Surrogate-model predictions

ML-HSE06 predicts that N atom at an interstitial site, q = +3 in rhombohedral YOF has a migration energy of 1.24 eV. ML-HSE06 predicts that diffusing Ta interstitials in the +1 charge state in GaSb in F-43m (zinc-blende) has a migration barrier of 1.51 eV.